These calculated values have been blurred a little, so none is exact.

Estimated E_F − E_v at the interface for a TiTe2 contact to SnSe2 monolayer (remark: this method failed a lab check: a barrier's change between two contacts, against spectra) (approximate r²SCAN+rVV10 with HSE06 band edges): 0.61 eV.
Method: approximate r²SCAN; property: migration barrier in all three dimensions; structure: interstitial Co (Co_i) diffusion in cuprite red copper oxide (q = 0, unpaired electrons: 3) (remark: The search reached its limit of time before it had tried every likely hop, so a lower path is likelier than usual; Not every hop of the path was converged in the final supercell); value: about 0.23 eV.
Here the lowest energy found relative to the nearest-neighbour configuration for defects 4.2 Å apart in charge state -3 for a nearest-neighbor Ga_Hf–C_O pair in monoclinic ordered Hf0.5Zr0.5O2 (Pc, alloy in an ordered configuration) is given by approximate r²SCAN as 0.67 eV.
Turning to P21/c LaTaO4(100) on Pca21 Bi2MoO6(100), the approximate r²SCAN+rVV10 ideal work of separation amounts to 0.61 J/m².
In the case of Pb_Ge or Pb_Si at the Si0.5Ge0.5/Si(110) interface (1.19 x 10^14 cm^-2) (remark: the alloy is an ordered stand-in), the change in the band discontinuities (Si0.5Ge0.5 minus silicon) from approximate HSE is 0.0 eV.
The approximate r²SCAN [0 0 1] migration barrier for interstitial In (In_i) diffusion in rutile tin(IV) oxide (q = +3) is about 0.22 eV.
In this work, the [0 1 0] migration barrier for interstitial Ge (Ge_i) diffusion in orthorhombic yttrium(III) fluoride (q = 0) at the approximate r²SCAN level is 0.06 eV.
